These calculated values have been blurred a little, so none is exact.

At the approximate r2SCAN+rVV10 with HSE06 band edges level, the valence band offset of TiO2 with respect to GaN for a TiO2(101) (I4_1/amd)/GaN(110) (F-43m) heterostructure is -1.64 eV.
In this work, the valence band offset of MoTe2 with respect to ZnF2 for a MoTe2(0001) (P6_3/mmc)/ZnF2(100) (P4_2/mnm) heterostructure at the approximate r2SCAN+rVV10 with HSE06 band edges level is 5.42 eV.
The short answer is that the approximate r2SCAN+rVV10 with HSE06 band edges valence band offset of LaAlO3 with respect to GeO2 for a LaAlO3(10-11) (R-3c)/GeO2(101) (P4_2/mnm) heterostructure is -2.03 eV.
The approximate r2SCAN+rVV10 with HSE06 band edges value of the valence band offset of Ca2SiO4 with respect to SiO2 for a Ca2SiO4(100) (Pnma)/SiO2(100) (P4_12_12) heterostructure is about 1.56 eV.
The table lists the approximate r2SCAN+rVV10 with HSE06 band edges valence band offset of IrF3 with respect to Bi2MgO6 for an IrF3(10-11) (R-3c)/Bi2MgO6(100) (P4_2/mnm) heterostructure as about 1.0 eV.
For a MgMoN2(10-12) (P6_3/mmc)/SrZrO3(010) (Pnma) heterostructure, we find the approximate r2SCAN+rVV10 with HSE06 band edges valence band offset of MgMoN2 with respect to SrZrO3 to be about 3.26 eV.
